Surrogate-model predictions

Within ML-predicted HSE06, the Mg_C substitutional defect adjacent to a single Cr interstitial in diamond is found to have a binding energy (positive if they attract) (Fermi level at the valence band's top) of 2.78 eV.
Within surrogate HSE06 hybrid DFT, the complex formed by a nitrogen substitutional on oxygen and a vanadium interstitial in alpha-beryllium oxide is found to have a pair binding energy (positive means attraction) for N_O^{×} + vanadium_i^{••} ⇌ (N_O-vanadium_i)^{••} of 3.35 eV.
A complex of substitutional B on the Hf sublattice and an In_Hf substitution in ferroelectric orthorhombic HfO2 was studied in estimated HSE06, where its binding energy with the Fermi level at mid-gap equals 0.14 eV.
The O interstitial and one Be atom in an interstitial position on neighbouring sites in zinc-blende GaSb was studied in ML-predicted HSE06, where its binding energy of the neutral pair equals 0.43 eV.
A nearest-neighbor pair of a N interstitial and a Be interstitial in wurtzite GaN (space group P63mc) was studied in ML-HSE06, where its energy gain upon Be_i(+2) + N_i(+1) → Be_i–N_i(+3) equals -0.85 eV.
Substitutional La on the Al site paired with a single N atom replacing As at nearest-neighbour distance in zinc-blende AlAs (space group F-43m) was studied in ML-HSE06, where its binding energy of the pair in charge state 0 equals 0.75 eV.
Within surrogate HSE06, carbon on the silicon site paired with selenium on the oxygen site in α-quartz SiO2 (remark: shallow levels aren't counted) is found to have a 0/-2 level below the conduction band minimum of 0.64 eV.
Within ML-estimated HSE06, a complex of magnesium replacing an aluminum atom and a manganese interstitial in wurtzite AlN is found to have a binding energy for all-neutral constituents of 3.52 eV.
The Sr-on-Zr substitution and the Si_O substitutional defect side by side in monoclinic ZrO2 (space group P21/c) was studied in ML-HSE06 (remark: shallow levels aren't counted), where its ε(0/-1) − E_V equals 3.36 eV.
N occupying one O site directly beside Si at a site normally held by O in A-La2O3 was studied in ML-HSE06 (remark: shallow levels aren't counted), where its CBM-referenced depth of ε(+5/+3) equals 2.95 eV.
Migration of interstitial Se in LaAlO3 (space group R-3c) (rhombohedral, charge +2) was studied in surrogate HSE06, where its diffusion barrier equals 1.7 eV.
Within estimated r2SCAN, In_C with a neighbouring V_C in the -1 charge state in 3C-SiC is found to have a migration barrier of 5.27 eV.
The Zn-on-Zr substitution immediately neighbouring a vacancy left by a missing O atom in ZrSiO4 (space group I41/amd) was studied in ML-HSE06, where its charge-conserving binding energy for Zn_Zr(-2) + v_O(+2) → Zn_Zr–v_O(0) equals 2.26 eV.
The nearest-neighbour configuration of Li substituting for B and the Ga-on-B substitution in bulk hexagonal BN was studied in surrogate HSE06, where its complex binding energy, Ga_B(0) + Li_B(-2) → Ga_B–Li_B(-2) equals 0.18 eV.
Within estimated HSE06, a Lu_Si substitution next to Re on the Si site in beta-Si3N4 (space group P63/m) is found to have a binding energy associated with Lu_Si(-1) + Re_Si(-1) → Lu_Si–Re_Si(-2) of -0.2 eV.
The Si_Sn-N_i pair in rutile SnO2 was studied in ML-HSE06, where its binding energy in the neutral charge state equals 0.82 eV.